Rough figures, taken from calculations and perturbed at random

approximate HSE06 run on elemental silicon (Si), Au_Si–Naᵢ finished: binding energy E_b ((Au_Si-Naᵢ)⁻ from Au_Si⁻ + Naᵢ⁺ + e⁻, positive if bound) = 1.04 eV
approximate HSE06 run on HfO2 (space group Pca21), Al on Hf's site next to Ti on Hf's site finished: binding energy E_b (neutral pair from neutral constituents, positive if bound) = 0.5 eV
approximate HSE06 run on alpha-quartz silicon(IV) oxide (space group P3₂21, #154), V_Si–Hᵢ (remark: v_Si–H_i(-1) may not be converged; the host may rearrange around v_Si(-2)) finished: binding energy E_b ((V_Si-Hᵢ)⁻ from V_Si²⁻ + Hᵢ⁺, positive if bound) = 4.7 eV
approximate HSE06 run on 4H-SiC (space group P63mc), Mg on Si's site next to interstitial C (remark: Mg_Si–C_i can rearrange into a lower defect) finished: binding energy E_b ((Mg_Si-Cᵢ)⁻ from Mg_Si²⁻ + Cᵢ⁺, positive if bound) = 2.07 eV
approximate HSE06 run on wurtzite GaN (space group P63mc), C on N's site next to C on N's site finished: binding energy E_b ((C_N-C_N)⁻ from C_N⁻ + C_N⁰, positive if bound) = 0.56 eV